| compound | space group | method | photovoltaic efficiency limit of a 0.5 μm film from direct optical transitions [%] |
|---|---|---|---|
| C20H18F4W2NiO6 | No. 2 | ML-r2SCAN+rVV10 shifted to the HSE06 gap | 4.1 |
| K16Ac7BiI8O48 | No. 15 | ML-r2SCAN shifted to the HSE06 gap + spin-orbit coupling | 0.2 |
| B2TeF6 | No. 76 | ML-r2SCAN+rVV10 shifted to the HSE06 gap | 7.2 |
| Ta9Nb6In5S45 | No. 2 | ML-r2SCAN shifted to the HSE06 gap | 25.5 |
| ZnWPO6 | No. 102 | ML-r2SCAN+U shifted to the HSE06 gap | 12.3 |
| Sr9Ce2Hf3Sn4As18 | No. 1 | ML-r2SCAN+rVV10 shifted to the HSE06 gap | 26.6 |
| Cs2Cd2BiAs | No. 99 | ML-r2SCAN+rVV10 shifted to the HSE06 gap | 6.2 |
| CdPbF6 | No. 1 | ML-r2SCAN+U shifted to the HSE06 gap | 0.0 |
| Sr2Li5U4GaS14 | No. 1 | ML-r2SCAN shifted to the HSE06 gap | 22.3 |
| RbNdW2O8 | No. 164 | ML-r2SCAN shifted to the HSE06 gap | 0.0 |
| Sr5CaBe2Ir4O20 | No. 62 | ML-r2SCAN shifted to the HSE06 gap | 26.4 |
| In4I3Cl | Cmmm | ML-r2SCAN+rVV10 shifted to the HSE06 gap | 25.4 |
| CeZnF6 | P-1 | ML-r2SCAN shifted to the HSE06 gap | 0.2 |
| K2NaTiOF5 | No. 2 | ML-r2SCAN shifted to the HSE06 gap | 0.0 |
| Th4Te7H8Ir | No. 33 | ML-r2SCAN+rVV10 shifted to the HSE06 gap | 21.0 |
| SrZr4(AsO4)6 | No. 17 | ML-r2SCAN shifted to the HSE06 gap | 0.0 |
| Sr2TeCl2 | No. 156 | ML-r2SCAN+rVV10 shifted to the HSE06 gap | 0.4 |
| KNiH3 | No. 221 | ML-r2SCAN shifted to the HSE06 gap | 2.4 |
| belloite (Cu(OH)Cl) | - | ML-r2SCAN+U shifted to the HSE06 gap | 1.1 |
| B9AsH18S3N4 | No. 14 | ML-r2SCAN+rVV10 shifted to the HSE06 gap | 0.0 |
| Cs2BiWO4(AsO4) | No. 73 | ML-r2SCAN shifted to the HSE06 gap + spin-orbit coupling | 0.0 |
| BiLuO3 | No. 15 | ML-r2SCAN+U shifted to the HSE06 gap | 0.0 |
| PbIn2O5 | No. 62 | ML-r2SCAN shifted to the HSE06 gap | 16.7 |
| Bi2O2(TeO3) | No. 15 | ML-r2SCAN+rVV10 shifted to the HSE06 gap | 1.0 |